ML-r2SCAN+U gives Mo3O12Sr4 (#62) a predicted Eg (direct) of 1.04 eV. ML-DFT (r2SCAN) gives Au5BiGeLa3Sn2 (#99) a ρ × λ (best axis) of 19.0 ×10⁻¹⁶ Ω m².